Machine-learning estimates, not calculations

hexagonal NbN(10-12)/SrZn2P2(10-11) was studied in ML-r²SCAN+rVV10 (remark: this method failed a lab check: work of separation), where its W_sep equals 1.74 J m⁻².
Within ML-r²SCAN+rVV10, Ti3AlC(110)/Pd3Sn(100) is found to have a W_sep of 4.54 J m⁻².